Machine-learning estimates for real and hypothetical materials:

orthorhombic MnCaOSe (space group Cmc21) by ML-DFT-r2SCAN => hole effective mass 3.6 m_0
Cs8O(O2)7 (space group C2/m), (001) surface by ML-DFT-r2SCAN => ionization potential 3.15 eV
InP(100)–NiZn interface by ML-r²SCAN with HSE06 band edges (remark: this method failed a lab check) => ΦBn 0.32 eV
hexagonal ReSb3Ga2 (space group P6/mmm) by ML-DFT-r2SCAN => Drude plasma energy ħΩ_p 2.84 eV
ZnGa5GeAs5S2 (space group R3m) by ML-DFT-r2SCAN => lattice contribution to the thermal conductivity at 300 K (directional average, single isotope per element, r2SCAN + BTE) 14.9 W m⁻¹ K⁻¹
trigonal strontium dysprosium oxide (SrDy2O6) (space group P-31m), interstitial O (O_i) diffusion, path: the easiest by ML-r²SCAN on a learned potential's paths => migration barrier 1.25 eV
tetragonal actinium calcium lanthanum oxide (Ac3Ca2LaO9) (space group I41/amd) by ML-r²SCAN+U => E_form -3.33 eV/atom
hexagonal SiC (space group P63mc), Nb atom occupying a Si lattice site by ML-r²SCAN with HSE06 band edges (remark: further charges may be stable) => (+/0) thermodynamic transition level above the valence band edge 1.95 eV
monoclinic magnesium manganese iron oxide (Mg3MnFeO5) (space group Cm) by ML-r²SCAN+U => modulus of rigidity 100 GPa
SmTe2I (space group P21) by ML-r²SCAN+rVV10 (remark: 4f levels left out) => predicted Eg 0.73 eV
orthorhombic strontium tantalum nitride (Sr2TaN3) (space group Cmcm) by ML-DFT-r2SCAN => hole effective mass 0.93 m_0
C20H20MnN2I8 (space group P-1) by ML-r²SCAN+rVV10 => hole effective mass 10.2 m_0
hexagonal Ru (space group P63/mmc), single nickel impurity atom by ML-DFT-r2SCAN => heat of solution ΔH_sol from the pure element 0.51 eV
tetragonal Zn3Ni4Co4Mn2Ba2Si3As4 (space group I4/mmm) by ML-DFT-r2SCAN => E_form -0.50 eV/atom
alpha-Cr, single tantalum impurity atom by ML-DFT-r2SCAN => heat of solution ΔH_sol from the pure element 0.64 eV
CrAlP (space group I4mm) by ML-DFT-r2SCAN => electronic contribution to the dielectric constant from r2SCAN 26.7